Values estimated by a neural network for materials that may not exist (not simulated directly)

glassy Hf0.45Al0.39Si0.16Ox by ML-r2SCAN+rVV10 (remark: a learned potential made the glass) => density 6.21 g/cm³
a-ZrO2 covered by Os3Hf, with 7 interfacial O atoms per nm² by ML-DFT-r2SCAN (remark: a learned potential made the glass) => unrelaxed work of separation 3.50 J/m²
InNiSi in F-43m, #216, (110) face by ML-DFT-r2SCAN => adsorption energy of H by r2SCAN -0.39 eV
SrTl2O2 in P63/mmc, #194, at T = 300 K by ML-DFT-r2SCAN => isotopically pure lattice thermal conductivity 2.99 W/(m K)
HgCs2S2 in C2/m, #12 by ML-DFT-r2SCAN => mean lattice thermal conductivity with one isotope of each element at 300 K by the Boltzmann equation in r2SCAN 0.71 W/(m K)
TaP4S6Cl5 in P-1, #2 by ML-r2SCAN+rVV10 => formation energy -0.74 eV per atom
W2Rh4Sc3Ca in Pmm2, #25 by ML-DFT-r2SCAN => formation energy -0.53 eV per atom
RbCs2Cl3 in P-3m1, #164 by ML-r2SCAN+rVV10 => formation energy -2.30 eV per atom
a-HfO2 covered by largely disordered Ru3Cr by ML-DFT-r2SCAN (remark: a learned potential made the glass; this method failed a lab check) => effective work function 4.32 eV
In4HgAs4Se in R3m, #160, Mg_In, at the defect's most favorable μ limit by ML-r2SCAN+rVV10 with HSE06 band edges (remark: further charges may be stable) => formation energy with Fermi level in mid gap 1.47 eV
tetragonal CoPt (101) grown on cubic TaN (100) by ML-r2SCAN+rVV10 (remark: this method failed a lab check) => work of separation 3.22 J/m²
Mo2NbTi3 in P4/mmm, #123 by ML-DFT-r2SCAN => plasma frequency 5.65 eV
AlCoF5 in Immm, #71, (001) face by ML-DFT-r2SCAN => surface energy 0.71 J/m²
Cu2CdSiTe4 in I-42m, Cu vacancy by ML-r2SCAN+rVV10 with HSE06 band edges (remark: further charges may be stable) => transition level above valence band (0/-1) 0.03 eV
tetragonal TiAl (101) on top of tetragonal HfO2 (101) by ML-r2SCAN+rVV10 with HSE06 band edges (remark: this method failed a lab check) => electron barrier 1.73 eV
ScH2 on InAlAs2(001) by ML-r2SCAN with HSE06 band edges (remark: this method failed a lab check) => electron barrier 0.33 eV
tetragonal MgF2 (101) deposited on rhombohedral Ba3As2O8 (01-12), coincidence cell 2 by ML-r2SCAN+rVV10 with HSE06 band edges => valence offset (film less substrate) -2.44 eV
Al15BC8S8 in C2 by ML-DFT-r2SCAN => shear modulus 78 GPa
Ga2InSc3N6 in P3m1, #156 by ML-DFT-r2SCAN => bulk modulus 181 GPa
Pb in Ag at 850 K by ML-DFT-r2SCAN => free energy of segregation to grain boundaries -0.28 eV
Pt3Sn (111) bonded to InTaO4 (010) by ML-r2SCAN+rVV10 (remark: this method failed a lab check) => work of separation 1.30 J/m²
ThLi3KO4 in Pnma, #62 by ML-DFT-HSE06 => predicted band gap 5.50 eV
TaSrKS4 in P21/m, #11, (10-1) face by ML-r2SCAN+rVV10 => ionization energy 5.14 eV
Ag2MgSiTe2Se2 in C2 by ML-r2SCAN+rVV10 => bulk modulus 47.7 GPa